Estimates for ideal, clean interfaces

ML-estimated r2SCAN+rVV10 gives a P6$_3$/mmc Nb$_4$AlC$_3$ (0001)/I222 Ag$_2$BaSnS$_4$ (010) junction (remark: this method failed a lab check: work of separation) a work per unit area to separate the interface into two free surfaces of 2.6 J m⁻².